Task: estimate the ML-HSE06 result for TiGe₂Tl₂O₇ [P1̄, No. 2] (remark: without LO-TO splitting).
Answer: ω_max(Γ) 913 cm⁻¹

Task: estimate the ML-r2SCAN result for Hg₃La₃K₄O₁₂Cl [P4̄3n, No. 218] (remark: without LO-TO splitting).
Answer: ω_max(Γ) 727 cm⁻¹

Task: estimate the ML-r²SCAN+rVV10 result for CaYSb₄Rh₂ [R3̄m, No. 166] (remark: without LO-TO splitting).
Answer: ω_max(Γ) 221 cm⁻¹

Task: estimate the ML-r2SCAN result for CeZr6CrCo19B9 [R3m] (remark: without LO-TO splitting).
Answer: ω_max(Γ) 621 cm⁻¹

Task: estimate the ML-r2SCAN result for Mo₅BaN₈ [R3, No. 146] (remark: without LO-TO splitting).
Answer: ω_max(Γ) 772 cm⁻¹

Q: What does ML-HSE06 give for In₂HoTbO₆ [Pmc2₁, No. 26] (remark: without LO-TO splitting)?
A: The ω_max(Γ) is 654 cm⁻¹.

Task: estimate the ML-r²SCAN+U result for NiCd₂O₄ [P4₁22, No. 91] (remark: without LO-TO splitting).
Answer: ω_max(Γ) 632 cm⁻¹

Q: What does ML-PBEsol+U give for RuZnO₄ [P2/c, No. 13] (remark: without LO-TO splitting)?
A: The ω_max(Γ) is 765 cm⁻¹.